Estimated by a model fitted to DFT

Crystal  Functional  Remark  Work of separation W_sep [J m-2]
sodium pentasulfide (011) on a Sr2ZnN2(001) substrate  ML-predicted r²SCAN+rVV10  -  0.48
Fm-3m Rb2Se(110) on Cmc21 ZrGeTe4(010)  ML-predicted r²SCAN+rVV10  -  0.35
ScRh3(100) on a silver copper sulfide (010) substrate  ML-predicted r²SCAN+rVV10  this method failed a lab check: work of separation  3.05
molybdenum(100) on a thorium tetrachloride (001) substrate  ML-predicted r²SCAN+rVV10  this method failed a lab check: work of separation  1.04
P42/mnm MoO2(100) on P42/mnm GeO2(100)  ML-predicted r²SCAN+rVV10  this method failed a lab check: work of separation  0.38
vanadium monoboride (010) on a PtSn2(110) substrate  ML-predicted r²SCAN+rVV10  -  3.04
TiW(100) [bcc (100)] on a dinickel silicide (101) substrate  ML-predicted r²SCAN+rVV10  -  4.44
Mo3B2(100) on a dysprosium oxytelluride (101) substrate  ML-predicted r²SCAN+rVV10  this method failed a lab check: work of separation  2.02
Pm-3m TiIr3(110) on Fm-3m Cu(110)  ML-predicted r²SCAN+rVV10  -  4.03
AgMg(110)/rock salt-type titanium nitride (110)  ML-predicted r²SCAN+rVV10  this method has passed no lab check, and failed one on pairs that react  2.18
palladium(111) on a TiAlN2(001) [rock salt (100)] substrate  ML-predicted r²SCAN+rVV10  -  3.5
lanthanum dihydride (111) on a lithium hexafluorozirconate (10-10) substrate  ML-predicted r²SCAN+rVV10  this method failed a lab check: work of separation  0.42
Pt2Ge(10-10) on a molybdenum(110) substrate  ML-predicted r²SCAN+rVV10  -  4.59
iridium(111)/fluorite-type cadmium fluoride (110)  ML-predicted r²SCAN+rVV10  this method failed a lab check: a work of adhesion's change between two substrates  1.08
BaCu2Se2(001) on an aluminum antimonide (110) substrate  ML-predicted r²SCAN+rVV10  -  0.97
mercury polonide (100) on a lead selenide (100) substrate  ML-predicted r²SCAN+rVV10  this method failed a lab check: work of separation  0.77
niobium digermanide (10-10) on a Ti3AlC(100) substrate  ML-predicted r²SCAN+rVV10  -  3.37
lithium fluoride (100) on a Bi2Al4O9(001) substrate  ML-predicted r²SCAN+rVV10  -  0.26
Cmcm CrB(010) on Pm-3m TbMg(100)  ML-predicted r²SCAN+rVV10  -  3.78
AlB2-type yttrium disilicide (11-20) on an Ir2Si(001) substrate  ML-predicted r²SCAN+rVV10  -  3.36
Pm(0001) on a molybdenum phosphide (0001) substrate  ML-predicted r²SCAN+rVV10  -  3.73
phosphorus(010) on a ceria(111) substrate  ML-predicted r²SCAN+rVV10  -  0.64
C2/c Bi2Se3O10(100) on R-3m Bi2Se3(0001)  ML-predicted r²SCAN+rVV10  -  0.19
palladium diselenide (001) on a lanthanum yttrium oxide (001) substrate  ML-predicted r²SCAN+rVV10  -  0.65